# Machine-learning estimates for possibly hypothetical materials (not simulated directly)

[ML-r2SCAN with hybrid band edges] a-Ho0.7Mg0.3O1.16N0.13 gate dielectric on Si (remark: a learned potential made the glass; this method failed a lab check; 4f levels left out): electron barrier height = 1.44 eV
[ML-r2SCAN with hybrid band edges] a-Hf0.9Ti0.1O2 gate dielectric on InAlAs2 (remark: a learned potential made the glass; this method failed a lab check): electron barrier height = 1.48 eV
[ML-r2SCAN with hybrid band edges] a-Mg0.6Zr0.4O1.4 gate dielectric on 1L WS2 (remark: a learned potential made the glass; this method failed a lab check): electron barrier height = 2.57 eV
[ML-r2SCAN with hybrid band edges] a-Lu0.9Be0.1O1.45 gate dielectric on 1L WS2 (remark: a learned potential made the glass; this method failed a lab check): electron barrier height = 2.90 eV
[ML-r2SCAN with hybrid band edges] a-Mg0.7Ga0.3O1.15 gate dielectric on GaN (remark: a learned potential made the glass; this method failed a lab check): electron barrier height = 0.67 eV
[ML-r2SCAN with hybrid band edges] amorphous Er0.8Sc0.2O0.91N0.39 on 4H-SiC (remark: a learned potential made the glass; this method failed a lab check; 4f levels left out): electron barrier height = -0.22 eV
[ML-r2SCAN with hybrid band edges] a-Sc2Zr2O7 gate dielectric on GaN (remark: a learned potential made the glass; this method failed a lab check): electron barrier height = 1.51 eV
[ML-r2SCAN with hybrid band edges] a-Al2Si2O7 gate dielectric on Si3Ge (remark: a learned potential made the glass; this method failed a lab check): electron barrier height = 2.67 eV